Surrogate-model predictions

Calculations on I4/mmm KrF2(101) on R-3 SbI3(01-12) with ML-estimated r2SCAN+rVV10 yield a separation work of 0.41 J m⁻².

With ML-estimated r2SCAN+rVV10, we obtain for P6_3/mmc TiSe(10-10)/Fm-3m Rb2O(100) (remark: this method failed a lab check: work of separation) a separation work of 0.31 J m⁻².

Calculations on P4/mbm Nb3Si2(100) on I4/mcm Mo5Si3(100) with ML-estimated r2SCAN+rVV10 yield a separation work of 4.31 J m⁻².

With ML-estimated r2SCAN+rVV10, we obtain for R-3m Pt3Te4(0001)/Pm-3m Ti3AlN(110) a separation work of 2.54 J m⁻².

With ML-estimated r2SCAN+rVV10, we obtain for Fm-3m Pd(110)/Pm-3m LaMg(110) a separation work of 4.36 J m⁻².

Calculations on Fm-3m NiSi2(110)/P-4m2 InGaSb2(100) [zincblende (110)] with ML-estimated r2SCAN+rVV10 (remark: this method failed a lab check: work of separation) yield a separation work of 1.04 J m⁻².

Calculations on Pm-3m MgPd(111)/Fd-3m Ge(111) with ML-estimated r2SCAN+rVV10 (remark: this method failed a lab check: work of separation) yield a separation work of 2.25 J m⁻².

Calculations on I4/mcm Zr2Ni(110)/I4/mcm Hf2Ge(112) with ML-estimated r2SCAN+rVV10 yield a separation work of 4.22 J m⁻².

Calculations on P6/mmm NdGa2(10-11)/P6_3/mmc Zr2InN(0001) with ML-estimated r2SCAN+rVV10 yield a separation work of 3.01 J m⁻².

Calculations on P6_3/mmc Lu(10-10)/P6_3/mmc MoTe2(0001) with ML-estimated r2SCAN+rVV10 (remark: this method failed a lab check: work of separation) yield a separation work of 1.54 J m⁻².

Calculations on P6_3/mcm Sc5Ge3(0001)/P-3m1 BaMg2As2(0001) with ML-estimated r2SCAN+rVV10 (remark: this method failed a lab check: work of separation) yield a separation work of 2.17 J m⁻².

With ML-estimated r2SCAN+rVV10, we obtain for Im-3m Nb(100) on P213 RhSi(100) a separation work of 4.13 J m⁻².

With ML-estimated r2SCAN+rVV10, we obtain for P4_2/mnm Ti2N(110)/I4_1md TaAs(103) a separation work of 3.32 J m⁻².

Calculations on P4/nmm ZrS(001)/Fd-3m LaRh2(100) with ML-estimated r2SCAN+rVV10 yield a separation work of 1.83 J m⁻².

Calculations on Pm-3m PrMg(100)/Pm-3m PrHg(110) with ML-estimated r2SCAN+rVV10 yield a separation work of 1.9 J m⁻².

With ML-estimated r2SCAN+rVV10, we obtain for P-31m Ta2N(11-2-1)/P4/mmm FePd(101) a separation work of 3.68 J m⁻².

With ML-estimated r2SCAN+rVV10, we obtain for Pm-3m TiRu(111)/Fd-3m HfW2(100) a separation work of 5.11 J m⁻².

Calculations on Co(0001)/Ti-terminated Ti2AlC(0001) with ML-estimated r2SCAN+rVV10 (remark: this method has passed no lab check, and failed one on pairs that react) yield an ideal work of separation (W_sep) of 4.83 J m⁻².

With ML-estimated r2SCAN+rVV10, we obtain for Im-3m Fe(110)/I4_122 CdAs2(110) (remark: this method failed a lab check: work of separation) a separation work of 2.05 J m⁻².

With ML-estimated r2SCAN+rVV10, we obtain for F-43m CuCl(111)A/P6_3/mmc BaAgP(0001) a separation work of 0.63 J m⁻².

With ML-estimated r2SCAN+rVV10, we obtain for Pm-3m SrZrO3(110)/P-3m1 Ba3MgNb2O9(11-20) a separation work of 2.35 J m⁻².

With ML-estimated r2SCAN+rVV10, we obtain for Sr(001)/YF3(111) (remark: this method failed a lab check: a work of adhesion's change between two substrates) an ideal work of separation (W_sep) of 0.76 J m⁻².

With ML-estimated r2SCAN+rVV10, we obtain for I4/mmm La2O2Te(103)/P4mm BaTiO3(210) a separation work of 1.63 J m⁻².

With ML-estimated r2SCAN+rVV10, we obtain for P4_2/mnm NiF2(110)/F-43m DyNiSb(100) a separation work of 1.3 J m⁻².